Estimated by a model fitted to DFT

α-BeO, Cl–Cr defect pair (Cl(i)–Cr(i))
functional: ML-estimated HSE06
remark: shallow levels aren't counted
transition level above valence band (+1/0): 5.24 eV

beta-Ga2O3 (space group C2/m), Br on O's site next to a vacancy of Ga
functional: ML-predicted HSE06
remark: shallow levels aren't counted
transition level above valence band (0/-1): 2.01 eV

rutile GeO2 (space group P42/mnm), Al on Ge's site next to interstitial Cu
functional: ML-HSE06
remark: shallow levels aren't counted
transition level above valence band (+2/+1): 0.35 eV

HfSiO4 (space group I41/amd), Fe on Si's site next to Mg on Si's site
functional: ML-HSE06
remark: shallow levels aren't counted
transition level above valence band (0/-1): 1.54 eV

fluorite CaF2, P–Y defect pair (P(F)–Y(Ca))
functional: estimated HSE06
remark: shallow levels aren't counted
transition level above valence band (+2/+1): 3.33 eV

rhombohedral LaAlO3 (space group R-3c), As on O's site next to a vacancy of La
functional: ML-HSE06
remark: shallow levels aren't counted
transition level above valence band (0/-2): 2.54 eV

HfO2 (space group Pca21), La on Hf's site next to interstitial Ni
functional: estimated HSE06
remark: shallow levels aren't counted
transition level above valence band (+3/+2): 1.11 eV

ceria (CeO2) (space group Fm-3m), Mg on Ce's site next to interstitial Fe
functional: estimated HSE06
remark: shallow levels aren't counted
transition level above valence band (0/-1): 2.77 eV

wurtzite GaN (space group P63mc), P on N's site next to W on Ga's site
functional: ML-estimated HSE06
remark: shallow levels aren't counted
transition level above valence band (+1/0): 2.81 eV

zircon-type ZrSiO4, vacancy–Fe defect pair (V(Si)–Fe(i))
functional: surrogate HSE06
remark: shallow levels aren't counted
transition level above valence band (-2/-3): 3.83 eV

C-type Sc2O3, F–S defect pair (F(O)–S(O))
functional: ML-HSE06
remark: shallow levels aren't counted
transition level above valence band (+1/-1): 5.2 eV

rutile SnO2 (space group P42/mnm), C on O's site next to Cl on O's site
functional: ML-estimated HSE06
remark: shallow levels aren't counted
transition level above valence band (+3/0): 2.21 eV